A fitted model's guesses for materials that may not exist (not first-principles results).

[ML-HSE06] ClF3 in Cmcm, In in an interstitial position (In_i) (remark: further charges may be stable): (0/-) defect level above the top of the valence band = 3.76 eV
[ML-r2SCAN+rVV10 with HSE06 band edges] Sc3LaTe6 in P2_1/m, Te antisite on the La site (Te_La) (remark: further charges may be stable): (0/-) defect level above the top of the valence band = 0.19 eV
[ML-HSE06] YRbS2 in R-3m, P on the S site (P_S) (remark: further charges may be stable): (0/-) defect level above the top of the valence band = 1.36 eV
[ML-DD-RSH-CAM] Ba2MgBiSb in Cmc21, N on Bi's site (remark: further charges may be stable): (0/-) defect level above the top of the valence band = 1.23 eV
[ML-DD-RSH-CAM] Ag4SiO4 in P4_2/n, N on the O site (N_O) (remark: further charges may be stable): (0/-) defect level above the top of the valence band = 1.64 eV
[ML-HSE06] GaB2Sb3 in Cc, Si on the B site (Si_B) (remark: further charges may be stable): (0/-) defect level above the top of the valence band = 1.02 eV
[ML-HSE06] Ta2Ca4O9 in P2_1/c, Ca self-interstitial (Ca_i) (remark: further charges may be stable): (0/-) defect level above the top of the valence band = 5.13 eV
[ML-HSE06] Y2SrBaS5 in P4/mmm, missing Sr atom (v_Sr) (remark: further charges may be stable): (0/-) defect level above the top of the valence band = 0.47 eV